Neural-network predictions for real and hypothetical materials (not simulated directly):

ML-hybrid DFT (HSE06) run on Mg5V3O12F [P63/m], point defect F_{O} (remark: further charges may be stable) finished: (+/0) level relative to the valence band maximum = 2.98 eV
ML-r²SCAN+rVV10 with HSE06 band edges run on HfS2 [P-3m1], point defect N_{S} (remark: further charges may be stable) finished: (+/0) level relative to the valence band maximum = 0.01 eV